{"compound": "orthorhombic Zr₅VC₅", "space_group": "Immm", "method": "ML-r2SCAN", "Debye temperature [K]": 666}
{"compound": "trigonal SrSbTaO₆", "space_group": "P312", "method": "ML-r2SCAN", "size of hydrostatic d [pC/N]": 0.0}